# A fitted model's guesses for possibly hypothetical materials (not first-principles results)

compound & symmetry & theory & direction-averaged phonon thermal conductivity of the isotopically pure crystal at 300 K from the Boltzmann transport equation with r2SCAN [W m-1 K-1] \\
\hline
monoclinic Ca2OBr2 & P2_1/c, #14 & ML-r2SCAN & 1.26 \\